Learned estimates of DFT results for real and hypothetical materials (not calculations).

Crystal & Space group & Theory & Result \\
\hline
HgH2I & Cmcm & ML-r2SCAN+rVV10 & mean electron effective mass 0.39 electron masses \\
As6CoAu & C2/m & ML-r2SCAN & plasma frequency 2.38 eV \\